Rough figures, taken from calculations and perturbed at random

Within approximate HSE, P on Si's site next to interstitial H in β-Si3N4 (P63/m) is found to have an E_bind for Fermi level at the valence band maximum (energy released on pairing) of -0.8 eV. Within approximate HSE, a Ca-on-Al substitution complexed with a vacant Al site (CaAl–VAl) in sapphire (Al2O3) (remark: Ca_Al–v_Al can rearrange into a lower defect; v_Al can rearrange into a lower defect) is found to have an E_bind for (Ca_Al-Va_Al)⁻² formed from Ca_Al⁻¹ + Va_Al⁻¹ (energy released on pairing) of 0.85 eV. Within approximate HSE, N on S's site next to a vacancy of Mo in 2H-MoS2 (P63/mmc) (remark: N_S–v_Mo can rearrange into a lower defect) is found to have an E_bind for neutral pair from neutral constituents (energy released on pairing) of 0.88 eV. Within approximate HSE, a La-on-Hf substitution complexed with a Si-on-Hf substitution (LaHf–SiHf) in monoclinic HfO2 (P21/c, monoclinic) (remark: the host may rearrange around La_Hf–Si_Hf(+2); the host may rearrange around La_Hf(+2)) is found to have an E_bind for Fermi level at the host's own trapped hole's level (energy released on pairing) of 1.08 eV. Ga on As's site next to Si on As's site in zinc-blende GaAs (F-43m) was studied in approximate HSE, where its E_bind for (Ga_As-Si_As)⁺¹ formed from Ga_As⁺¹ + Si_As⁻¹ + h⁺ (energy released on pairing) equals 0.68 eV. A Hf-on-Al substitution complexed with a H interstitial defect (Hf_Al–H_i) in 2H-AlN was studied in approximate HSE, where its E_bind for (Hf_Al-H_i)⁺² formed from Hf_Al⁺¹ + H_i⁺¹ (energy released on pairing) equals -0.44 eV. Within approximate HSE, a N-on-O substitution complexed with a Nb-on-Zr substitution (NO–NbZr) in monoclinic ZrO2 is found to have an E_bind for (N_O-Nb_Zr)⁺³ formed from N_O⁺² + Nb_Zr⁺¹ (energy released on pairing) of -0.29 eV. A B-on-C substitution complexed with a B-on-Si substitution (BC–BSi) in 3C-SiC was studied in approximate HSE, where its E_bind for (B_C-B_Si)⁰ formed from B_C⁰ + B_Si⁰ (energy released on pairing) equals 1.78 eV. Within approximate HSE, a Na-on-Mg substitution complexed with a vacant O site (NaMg–VO) in rocksalt MgO is found to have an E_bind for (Na_Mg-Va_O)⁺¹ formed from Na_Mg⁻¹ + Va_O⁺² (energy released on pairing) of 1.4 eV. A N-on-O substitution complexed with a W-on-Hf substitution (NO–WHf) in HfZrO4 (Pc, monoclinic) (ordered alloy) was studied in approximate HSE (remark: a level of N_O–W_Hf may be missing), where its E_bind for (N_O-W_Hf)⁺¹ formed from N_O⁻¹ + W_Hf⁺² (energy released on pairing) equals 0.67 eV. Within approximate HSE, a P-on-Se substitution complexed with a Re-on-W substitution (PSe–ReW) in 2H-WSe2 (P63/mmc, hexagonal) (remark: the donor level of Re_W is probably too deep) is found to have an E_bind for neutral pair from neutral constituents (energy released on pairing) of 1.52 eV. Substitutional Al complexed with substitutional Mg (AlC–MgC) in cubic diamond (C) was studied in approximate HSE, where its E_bind for Fermi level at the valence band maximum (energy released on pairing) equals 3.75 eV. A Ge-on-Ga substitution complexed with a N-on-O substitution (GeGa–NO) in monoclinic Ga2O3 was studied in approximate HSE (remark: the host may rearrange around Ge_Ga–N_O(+3)), where its E_bind for (Ge_Ga-N_O)⁺³ formed from Ge_Ga⁺¹ + N_O⁺² (energy released on pairing) equals -0.99 eV. A Si-on-B substitution complexed with a H interstitial defect (Si_B–H_i) in c-BAs was studied in approximate HSE, where its E_bind for (Si_B-H_i)⁰ formed from Si_B⁺¹ + H_i⁻¹ (energy released on pairing) equals 1.09 eV. Within approximate HSE, a C-on-B substitution complexed with a vacant N site (CB–VN) in hexagonal BN (remark: C_B–v_N can rearrange into a lower defect) is found to have an E_bind for (C_B-Va_N)⁻² formed from C_B⁻¹ + Va_N⁻¹ (energy released on pairing) of 3.84 eV. Within approximate HSE, an O interstitial defect complexed with an O interstitial defect (O_i–O_i) in zincblende SiGe (F-43m, cubic) (ordered alloy) is found to have an E_bind for (O_i-O_i)⁰ formed from O_i⁰ + O_i⁰ (energy released on pairing) of 0.64 eV. Within approximate HSE, a vacant O site complexed with a vacant O site (VO–VO) in zircon-type ZrSiO4 is found to have an E_bind for (Va_O-Va_O)⁻³ formed from Va_O⁻² + Va_O⁻¹ (energy released on pairing) of 0 eV. A P-on-Si substitution complexed with a vacant Si site (PSi–VSi) in zircon-type HfSiO4 was studied in approximate HSE (remark: P_Si–v_Si can rearrange into a lower defect; v_Si(0) can rearrange into a lower defect; v_Si can rearrange into a lower defect), where its E_bind for neutral pair from neutral constituents (energy released on pairing) equals 4.92 eV. A N-on-Se substitution complexed with a H interstitial defect (N_Se–H_i) in zincblende ZnSe was studied in approximate HSE, where its E_bind for (N_Se-H_i)⁰ formed from N_Se⁻¹ + H_i⁺¹ (energy released on pairing) equals 2.05 eV. Ge on Ga's site next to a vacancy of Ga in wurtzite GaN (P63mc) was studied in approximate HSE, where its E_bind for (Ge_Ga-Va_Ga)⁻¹ formed from Ge_Ga⁺¹ + Va_Ga⁻² (energy released on pairing) equals 1.25 eV. Ga on the Sb site complexed with Ga on the Sb site (GaSb–GaSb) in cubic GaSb was studied in approximate HSE (remark: Ga_Sb(0) may not be converged), where its E_bind for neutral pair from neutral constituents (energy released on pairing) equals 0.19 eV. Within approximate HSE, a Si-on-Sc substitution complexed with a Zr-on-Sc substitution (SiSc–ZrSc) in C-type Sc2O3 is found to have an E_bind for (Si_Sc-Zr_Sc)⁻² formed from Si_Sc⁻¹ + Zr_Sc⁻¹ (energy released on pairing) of 0.13 eV. Within approximate HSE, a P-on-Si substitution complexed with a vacant Si site (PSi–VSi) in low quartz (SiO2) (remark: P_Si–v_Si(+1) may not be converged) is found to have an E_bind for Fermi level at the valence band maximum (energy released on pairing) of 0.54 eV. A monovacancy complexed with a Li interstitial defect (Va_Si–Li_i) in c-Si was studied in approximate HSE (remark: the atom fills the vacancy), where its E_bind for (Va_Si-Li_i)⁰ formed from Va_Si⁻¹ + Li_i⁺¹ (energy released on pairing) equals 1.17 eV. A Si-on-Ga substitution complexed with a vacant P site (SiGa–VP) in zincblende GaP (F-43m, cubic) was studied in approximate HSE (remark: Si_Ga–v_P can rearrange into a lower defect; v_P can rearrange into a lower defect), where its E_bind for (Si_Ga-Va_P)⁰ formed from Si_Ga⁺¹ + Va_P⁻¹ (energy released on pairing) equals 0.03 eV. An Y-on-Ge substitution complexed with an Y-on-Ge substitution (YGe–YGe) in alpha-quartz GeO2 (P3121, trigonal) was studied in approximate HSE (remark: Y_Ge can rearrange into a lower defect), where its E_bind for (Y_Ge-Y_Ge)⁰ formed from Y_Ge⁰ + Y_Ge⁰ (energy released on pairing) equals 2.85 eV. Al on Ti's site next to Mg on Ti's site in anatase TiO2 (I41/amd) was studied in approximate HSE, where its E_bind for (Al_Ti-Mg_Ti)⁻³ formed from Al_Ti⁻¹ + Mg_Ti⁻² (energy released on pairing) equals 0.37 eV.